Compound  Functional  Remark  Predicted optical gap E_opt from Tauc extrapolation [eV]
melt-quenched amorphous GeTeSeS (atomic ratio Ge:Te:Se:S = 20:42:32:6)  ML-r2SCAN with HSE06's shift  a learned potential made the glass; this method failed a lab check  0.97